{"compound": "Ag2ZnSnS4(001)/BaO(100) heterointerface", "method": "ML-r²SCAN+rVV10 with HSE06 band edges", "valence band offset ΔE_v (positive if lower in BaO) [eV]": 0.17}
{"compound": "Ni(001) on LaInO3(001) (orthorhombic perovskite structure)", "method": "ML-r²SCAN+rVV10", "remark": "this method failed a lab check", "separation work [J m-2]": 2.14}
{"compound": "CrO64Si31", "space_group": "C2, monoclinic", "method": "ML-r²SCAN and HSE06", "ε_∞": 2.31}
{"compound": "O3S (001) surface", "space_group": "P2_1/c, monoclinic", "system": "from the bulk band edges", "method": "ML-HSE", "VBM depth below vacuum [eV]": 10.62}
{"compound": "LaPd3 on GaN(000-1)", "method": "ML-r²SCAN with HSE06 band edges", "remark": "this method failed a lab check", "E_c − E_F at the interface [eV]": 1.72}
{"compound": "glassy Hf15Te8Se77 (at.%)", "method": "ML-r²SCAN", "remark": "a learned potential made the glass", "DC dielectric constant": 14.0}
{"compound": "monolayer BiOBr on 1T-TaSe2", "method": "ML-r²SCAN+rVV10 with HSE06 band edges", "remark": "this method failed a lab check", "E_c − E_F at the interface [eV]": 0.17}
{"compound": "amorphous As42Sb10S25Te23", "method": "an ML model of a learned potential", "ρ [g/cm^3]": 4.51}